| compound | space group | case | method | remark | result |
|---|---|---|---|---|---|
| SrNiO2 | I41/amd | (310) surface, from the bulk band edges | ML-r2SCAN+U | - | CBM depth below vacuum 1.49 eV |
| Sn8Co3In4Ba3 | #63 | - | ML-DFT-r2SCAN | - | single-crystal elastic constant C12 32 GPa |
| Fr9Pa3Ag2F26 | P3m1 | - | ML-r2SCAN shifted to the HSE06 gap | - | predicted offset of the absorption onset above the band gap 0.222 eV |
| tetragonal Zr3Te(100) contact to trigonal La2O3(0001) | - | - | ML-r2SCAN+rVV10 with HSE06 band edges | this method failed a lab check | p-SBH 4.19 eV |
| Si3Sn3Ge15B2Os6 | #25 | - | ML-DFT-r2SCAN | - | largest principal plasma frequency 2.65 eV |
| Pt5TaSc4 | #151 | - | ML-DFT-r2SCAN | - | bulk-to-shear modulus ratio 3.42 |
| AuAg5Y6 | #194 | - | ML-DFT-r2SCAN | - | atomization energy per atom with SOC 3.97 eV/atom |
| Sn6PSe3S2 | C2/m | - | ML-r2SCAN+rVV10 | - | lowest Drude plasma frequency 3.31 eV |
| V6PdSi | Pm-3 | - | ML-DFT-r2SCAN | - | saturation magnetization 0.119 T |
| Al2Zn3Sr | #63 | - | ML-DFT-r2SCAN | - | real part of the dielectric constant at a wavelength of 633 nm -6.8 |
| cubic Ca3BiN(110)/trigonal Ag2BaS2(0001) stack | - | - | ML-r2SCAN+rVV10 with HSE06 band edges | - | Ec(Ca3BiN) - Ec(Ag2BaS2) 0.85 eV |
| ScI3 | #148 | - | ML-DFT-r2SCAN | - | r2SCAN band gap without spin-orbit coupling 2.26 eV |
| Cd3SSe2 | #9 | - | ML-r2SCAN+rVV10 and r2SCAN | - | magnitude of the piezoelectric charge constant under hydrostatic pressure 0.13 pC/N |
| Mo2WN3 | #193 | - | ML-DFT-r2SCAN | - | lowest Drude plasma frequency 3.43 eV |
| LaBa2SbS5 | #36 | - | ML-r2SCAN+rVV10 | - | highest long-wavelength LO phonon frequency ωLO 326 1/cm |
| AgCoFeSr2F11 | #15 | - | ML-r2SCAN+U shifted to the HSE06 gap | - | long-wavelength limit of the optical refractive index n∞ 1.60 |